Estimates, from a fitted model

compound | ML-estimated band gap [eV]
Li0.6Pb0.4Te0.55Se0.35S0.1 = 0.62
Bi13Cs9S24 = 1.31
Lu0.2Er0.8VO4 = 3.69
PbAg4S3 = 1.10
Pb2CaLu6O12 = 3.92
Cu3V2AsS11 = 1.27
CsK0.084Tl0.756Cl3 = 2.67
CoV2BH5NO9 = 2.30
RhNi3O3F3 = 2.91
SrBa3O6 (Cmmm) = 3.58
ZnInSb0.03As0.97S = 1.40
H4IrRuO6 (C2/m) = 0.94
In0.33Ga0.67As0.8P0.2 = 1.33
Bi3MgBrO5 = 2.74
HfHo2Se5 = 0.81
Al0.04Cr0.96O3 = 1.39
Ag0.2Tl0.8I = 2.53
Na6PS5Br = 3.32
BaY2S4 = 2.95
Cs3Te2Cl3O13 = 4.48
Al2HfS5 = 2.58
NbZn2As3 = 0.87
TlBiP1.8As0.2S6 = 1.83
W0.25Mo0.75Se2 = 1.54